These calculated values have been blurred a little, so none is exact

[approximate HSE06] wurtzite ZnO (P63mc), Al substituting for Zn beside an Al atom occupying a Zn site: binding energy when E_F lies at mid-gap = -0.79 eV
[approximate HSE06] cubic GaAs, nearest-neighbor pair of a S_As substitution and indium replacing a gallium atom: binding energy (attraction positive) for In_Ga(0) + S_As(+1) → In_Ga–S_As(+1) = -0.09 eV
[approximate HSE06] silicon, nearest-neighbor pair of an In atom occupying a Si site and C on the Si site: energy lowering upon pairing, C_Si(0) + In_Si(-1) → C_Si–In_Si(-1) = 0.42 eV
[approximate HSE06] monoclinic HfO2, extra, interstitial O atom beside W on the Hf site: binding energy associated with W_Hf(+2) + O_i(+1) → W_Hf–O_i(+3) = -1.12 eV
[approximate HSE06] zinc-blende CdTe, nearest-neighbor pair of a tellurium vacancy and phosphorus at a tellurium site: binding energy (positive if they attract) (Fermi level at mid-gap) = 0.67 eV
[approximate HSE06] zinc-blende ZnS (F-43m), Al on Zn's site next to Cl on S's site (remark: the host may rearrange around Al_Zn–Cl_S(0)): binding energy (positive if they attract) (between neutral defects) = 0.94 eV
[approximate HSE06] w-AlN, Ge at a site normally held by Al with an extra N atom between lattice sites as its nearest neighbour: defect-pair binding energy for Ge_Al(+1) + N_i(0) → Ge_Al–N_i(+1) = -0.39 eV
[approximate HSE06] cubic BN, complex of Si on the B site and a V_N vacancy (remark: v_N can rearrange into a lower defect): fixed-charge binding energy (q = -1) = 6.2 eV
[approximate HSE06] bixbyite In2O3, interstitial H beside Al in place of one In atom: E_B (neutral) = -0.15 eV
[approximate HSE06] bixbyite Sc2O3, nearest-neighbor pair of a missing O atom and N at an O site: fixed-charge binding energy (q = +4) = -0.48 eV
[approximate HSE06] Hf0.5Zr0.5O2 in hafnia's polar orthorhombic form, with Hf and Zr in alternate (001) planes, Ta on Hf's site next to a vacancy of Hf (remark: Ta_Hf–v_Hf(-4) may not be converged; v_Hf can rearrange into a lower defect): binding energy of the complex formed via Ta_Hf(0) + v_Hf(-4) → Ta_Hf–v_Hf(-4) = 0.39 eV
[approximate HSE06] 4H-SiC, Be on Si's site next to Ga on Si's site: binding energy of the pair in charge state -1 = 0.22 eV